Within ML-r2SCAN+rVV10, YTbNi (P21/m) (remark: 4f moments left out) is found to have a slope of ln(magnetic moment) vs. ln(volume) of 1.55. UCuGa (P-62m) was studied in ML-r2SCAN, where its density of states at the Fermi energy equals 0.565 per eV per atom. GaLiSSe (Cmmm) was studied in ML-r2SCAN+SOC, where its CB spin splitting equals 0.0 meV. Within ML-r2SCAN+rVV10, Cs2Hg3Sn2Te8 (P-1) is found to have a 33 component of the elastic stiffness tensor in Voigt notation of 27 GPa. Within ML-r2SCAN, Gd2S4O15 (P21/c) (at 300 K) is found to have a Γ_4ph as a percentage of Γ_total for heat-carrying phonons of 35.1. Al12Mo4S3Te9V4 (P4/mmm) was studied in ML-r2SCAN, where its mean sound velocity vm equals 2.85 km s⁻¹. ScTlH2SeI2 (I-4) was studied in ML-r2SCAN+rVV10, where its conduction-band density-of-states effective mass equals 4.0 m0. AsInIr2Ta2 (I-42d) was studied in ML-HSE06, where its electronic polarizability volume equals 22.1 Å³ per formula unit. Within ML-r2SCAN+U, Ca2CrO6Si (P-1) is found to have an estimated volume deformation potential of the minimum direct band gap of -0.64 eV. Within ML-r2SCAN, BaGaIrNi (R3m) is found to have a ρ of 8.68 g/cm3. Within ML-r2SCAN+rVV10, the Pb(001)/B-terminated W2B(001) interface (remark: this method failed a lab check) is found to have a min(W_sep, 2γ_metal) of 0.94 J/m^2. MgZrSiO5 (Cc) was studied in ML-r2SCAN, where its conduction-band density-of-states effective mass equals 2.8 m0.